# Properties predicted by machine learning for real and hypothetical materials

ML-r²SCAN run on KLu4AsO8 (Pbam) finished: bulk modulus B = 101 GPa
ML-r2SCAN+rVV10 run on NiAsS (P21/c) finished: bulk modulus B = 114 GPa
ML-r2SCAN+rVV10 run on Ba2SrAg (Cmcm) finished: bulk modulus B = 13.5 GPa
ML-r²SCAN run on V7Mn6Fe2 (P2/m) finished: bulk modulus B = 96 GPa
ML-r²SCAN run on Ba8Y2In7Pd6 (Immm) finished: bulk modulus B = 32.7 GPa
ML-r2SCAN+D4 run on Na3Cr2P3S12 (Pm) finished: bulk modulus B = 24.6 GPa
ML-r²SCAN run on Ti5Au2B8 (P-3m1) finished: bulk modulus B = 212 GPa
ML-r²SCAN run on Nb2SiS (Pmm2) finished: bulk modulus B = 179 GPa
ML-r²SCAN run on PdRh7 (Fm-3m) finished: bulk modulus B = 267 GPa
ML-r²SCAN run on Be2CuAsN (P21/m) finished: bulk modulus B = 119 GPa
ML-r2SCAN+rVV10 run on PmAgBi2 (P4/nmm) finished: bulk modulus B = 65 GPa
ML-r²SCAN run on Zr5O8 (P63/mmc) finished: bulk modulus B = 195 GPa
ML-r²SCAN run on SnYNbZn (P3) finished: bulk modulus B = 95 GPa
ML-r2SCAN+rVV10 run on Na7Ca5Bi9Te2S20 (P-1) finished: bulk modulus B = 45.5 GPa
ML-r²SCAN run on FeB2Pt3Rh (P2/m) finished: bulk modulus B = 234 GPa
ML-r²SCAN run on Al3BiO6 (R-3) finished: bulk modulus B = 187 GPa
ML-r2SCAN+U run on Y4Fe2Ag2W2O15 (P-1) finished: bulk modulus B = 144 GPa
ML-r2SCAN+rVV10 run on ZrInSi2Ni4Ge3 (I4mm) finished: bulk modulus B = 142 GPa
ML-r²SCAN run on Ta3Ru2B12 (Immm) finished: bulk modulus B = 299 GPa
ML-r2SCAN+U run on LuCrIrO6 (P-31c) finished: bulk modulus B = 174 GPa
ML-r2SCAN+rVV10 run on Na5LaMo4O16 (P2/m) finished: bulk modulus B = 46.2 GPa
ML-r²SCAN run on Pt8Zn2Ge (C2/m) finished: bulk modulus B = 219 GPa
ML-r²SCAN run on CaIrBi2 (P4/nmm) finished: bulk modulus B = 58 GPa
ML-r2SCAN+D4 run on Sc2Te3 (R-3m) finished: bulk modulus B = 26.5 GPa
ML-r²SCAN run on BaAuInSn2 (I4mm) finished: bulk modulus B = 54 GPa
ML-r²SCAN run on Co3SiIr3 (Cmcm) finished: bulk modulus B = 253 GPa
ML-r²SCAN run on Zr3Al2C2Bi2 (R-3m) finished: bulk modulus B = 60 GPa
ML-r2SCAN+rVV10 run on C12H14NiB4O6 (P-1) finished: bulk modulus B = 15.7 GPa
ML-r²SCAN run on Ag2SnSiS4 (Pmn21) finished: bulk modulus B = 44.4 GPa
ML-r2SCAN+rVV10 run on YZnPS (R-3m) finished: bulk modulus B = 59 GPa
ML-r²SCAN run on MgSc4S5 (I4/m) finished: bulk modulus B = 101 GPa
ML-r²SCAN run on PbRhTe (Cmcm) finished: bulk modulus B = 73 GPa